Estimates, from a fitted model

# ML-estimated band gap [eV]; ML-estimated average volume per atom [Å³]; ML-estimated polycrystalline shear modulus [gigapascals]
Na4 Sn1 Te3 is 1.6 31.5 9
Hf0.4Ti1.6O4 is 3.2 10.79 80
Be3As2 is 1.3 14.31 55
Zn$_{0.7}$Mn$_{0.3}$Ga$_2$Se$_4$ is 2.4 24.3 24
La$_{3.96}$Pr$_{0.04}$InSbS$_9$ is 2.1 24.6 27
Mo2 Na2 O11 Te2 is 3.6 14.08 24
ZnSe$_{0.9}$Te$_{0.1}$ is 2.4 23.2 28
Ag1 B3 is 1.7 10.15 78